Surrogate-model predictions

crystal & theory & remark & result \\
\hline
SrHg(111)/Sb$_{2}$Te$_{3}$(0001) & estimated r2SCAN+rVV10 & this method failed a lab check: work of separation & separation work 0.97 J/m^2 \\
CaSc$_{2}$O$_{4}$(001)/HgI$_{2}$(001) & estimated r2SCAN+rVV10 & - & separation work 0.38 J/m^2 \\
Pd$_{13}$Te$_{3}$(111)/Ni$_{3}$N(0001) & estimated r2SCAN+rVV10 & - & separation work 3.38 J/m^2 \\
rhombohedral LaAlO$_{3}$(0001)/NaBiO$_{3}$(0001) & estimated r2SCAN+rVV10 & - & separation work 0.91 J/m^2 \\
V(110) on Li2O(111) (antifluorite structure) & estimated r2SCAN+rVV10 & this method failed a lab check: a work of adhesion's change between two substrates & ideal work of separation (W$_{sep}$) 0.75 J/m^2 \\
YNi$_{2}$(100)/ScGe(001) & estimated r2SCAN+rVV10 & - & separation work 2.64 J/m^2 \\
Fm-3m NbC(100) on I-42m V3S(100) & estimated r2SCAN+rVV10 & - & separation work 3.49 J/m^2 \\
Fm-3m Al(111) on P63/mmc MnAs(10-10) & estimated r2SCAN+rVV10 & - & separation work 1.36 J/m^2 \\